Rough figures, taken from calculations and perturbed at random.

We report the approximate r2SCAN with HSE06 band edges Schottky barrier height for holes for the Ca5Si3–c-BN (001) interface (remark: this method failed its lab check) as 2.3 eV.
What does approximate DFT-r2SCAN give for the interface segregation energy E_seg with respect to bulk Si of Na_i at the Si0.5Ge0.5/Si(110) heterointerface (0.6×10¹⁴ per cm²) (remark: the alloy is an ordered stand-in)? about -0.2 eV.
If you need the E_b (neutral defects, positive = bound) for a silicon-for-gallium substitution complexed with a sulfur-for-nitrogen substitution (Si_Ga–S_N) in gallium nitride (GaN), approximate DFT-HSE06 gives -1.1 eV.
For the interfacial work of separation of RbSmS2 (10-11) [R-3m] covered by MgGeP2 (110) [I-42d], approximate r2SCAN+rVV10 yields 0.83 J/m².
